* RuAl(110) on MgF2(110) (rutile structure): ML-r2SCAN+rVV10 (remark: this method failed a lab check) work of interfacial separation per unit area 0.58 J/m2
* Sn(100) on CaF2(110) (fluorite structure): ML-r2SCAN+rVV10 (remark: this method failed a lab check) work of interfacial separation per unit area 0.33 J/m2
* NiAl(110) on CdF2(111) (fluorite structure): ML-r2SCAN+rVV10 (remark: this method failed a lab check) work of interfacial separation per unit area 0.93 J/m2
* Nb(110) on a thortveitite-structured Y2Si2O7(110) substrate: ML-r2SCAN+rVV10 (remark: this method failed a lab check) work of interfacial separation per unit area 1.40 J/m2
* Be(0001) on In2O3(0001) (corundum structure): ML-r2SCAN+rVV10 (remark: this method failed a lab check) work of interfacial separation per unit area 1.41 J/m2
* Na(110) on NaTaO3(120) (orthorhombic perovskite structure): ML-r2SCAN+rVV10 (remark: this method failed a lab check) work of interfacial separation per unit area 0.69 J/m2
* Ru(0001) on a Ta-terminated ε-Fe2N-structured Ta2N(10−11) substrate: ML-r2SCAN+rVV10 (remark: this method failed a lab check) work of interfacial separation per unit area 5.32 J/m2
* Ni(111) on a rock salt-structured MgO(001) substrate: ML-r2SCAN+rVV10 (remark: this method failed a lab check) work of interfacial separation per unit area 0.98 J/m2
* Sb(0001) on YTaO4(010) (M′-fergusonite structure): ML-r2SCAN+rVV10 (remark: this method failed a lab check) work of interfacial separation per unit area 0.30 J/m2
* Li(110) on a β-NaFeO2-structured LiGaO2(010) substrate: ML-r2SCAN+rVV10 (remark: this method failed a lab check) work of interfacial separation per unit area 1.77 J/m2
* Cr(110) on a fluorite-structured CoSi2(110) substrate: ML-r2SCAN+rVV10 (remark: this method failed a lab check) work of interfacial separation per unit area 4.38 J/m2
* Ag(111) on a Nb-terminated 211 MAX-structured Nb2AlC(0001) substrate: ML-r2SCAN+rVV10 (remark: this method failed a lab check) work of interfacial separation per unit area 3.32 J/m2
* In(101) on a M′-fergusonite-structured YTaO4(010) substrate: ML-r2SCAN+rVV10 (remark: this method failed a lab check) work of interfacial separation per unit area 0.39 J/m2
* Sr(111) on a rock salt-structured LiF(110) substrate: ML-r2SCAN+rVV10 (remark: this method failed a lab check) work of interfacial separation per unit area 0.43 J/m2
* Pb(001) on a Hf-terminated orthorhombic perovskite-structured SrHfO3(101) substrate: ML-r2SCAN+rVV10 (remark: this method failed a lab check) work of interfacial separation per unit area 0.58 J/m2
* Au(111) on a Mn5Si3-structured Ti5Si3(10−10) substrate: ML-r2SCAN+rVV10 (remark: this method failed a lab check) work of interfacial separation per unit area 3.17 J/m2